A fitted model's guesses for real and hypothetical materials.

| compound | symmetry | functional | remark | result |
|---|---|---|---|---|
| TiVPd2P2 | No. 11 | ML-r2SCAN meta-GGA | - | energy of formation -0.85 eV per atom |
| P63/m Nb3Se4(10-10) on Pm-3m Ca3PN(110) | - | ML-r²SCAN+rVV10 with HSE06 band edges | this method failed a lab check | electron barrier 0.97 eV |
| BaPd(010) deposited on ZnSe(110) | - | ML-r²SCAN+rVV10 with HSE06 band edges | this method failed a lab check | electron barrier 0.55 eV |
| VB2(10-11) on an AlN(10-10) substrate | - | ML-r²SCAN+rVV10 | this method failed a lab check | work of separation 1.98 J/m² |